Estimated by a model fitted to DFT

According to surrogate DFT-HSE06, As on Si's site next to interstitial Fe in diamond cubic Si (space group Fd-3m) has a binding energy (energy released on pairing) for As_Si (q = +1) + Fe_i (q = 0) + e⁻ → (As_Si-Fe_i) (q = 0) of 0.09 eV.
At the surrogate DFT-HSE06 level, a Ca_Si-O_i pair in β-silicon nitride (remark: shallow levels aren't counted) shows a donor ionization energy (+/0) of 5.31 eV.
At the ML-DFT-HSE06 level, a C_F-O_F pair in α-calcium fluoride (remark: shallow levels aren't counted) shows a (+/0) CTL above the VBM of 5.05 eV.
According to surrogate DFT-HSE06, a Sc_Y-Va_O pair in bixbyite yttrium oxide (remark: shallow levels aren't counted) has an acceptor ionization energy (0/-) of 5.33 eV.
At the ML-predicted DFT-HSE06 level, a La_Mo-Ti_Mo pair in 2H-molybdenum disulfide shows a binding energy (energy released on pairing) for neutral defects of 0.89 eV.
At the estimated DFT-r2SCAN level, Ru_i migration in ordered zinc-blende Si0.5Ge0.5 (q = +1) shows a migration barrier of 0.99 eV.
According to estimated DFT-HSE06, a Be_Hf-C_O pair in monoclinic hafnium oxide (remark: shallow levels aren't counted) has a (2+/0) CTL above the VBM of 3.51 eV.
At the estimated DFT-HSE06 level, a Sn_Ge-F_i pair in germanium-I shows a binding energy (energy released on pairing) for E_F at the CBM of -0.01 eV.
At the ML-DFT-HSE06 level, an Y_Al-Zr_Al pair in corundum (alumina) shows a binding energy (energy released on pairing) for Y_Al (q = 0) + Zr_Al (q = +1) → (Y_Al-Zr_Al) (q = +1) of 0.19 eV.
At the ML-DFT-HSE06 level, Be on Si's site next to I on O's site in α-quartz SiO2 (space group P3221) shows a binding energy (energy released on pairing) for Be_Si (q = 0) + I_O (q = +1) → (Be_Si-I_O) (q = +1) of 4.58 eV.
At the ML-estimated DFT-HSE06 level, As on C's site next to Au on C's site in 4H-SiC (space group P63mc) (remark: shallow levels aren't counted) shows an acceptor ionization energy (0/-) of 2.22 eV.
According to ML-predicted DFT-HSE06, As_i migration in ordered ferroelectric Hf0.5Zr0.5O2 (q = +3) has a migration barrier of 2.14 eV.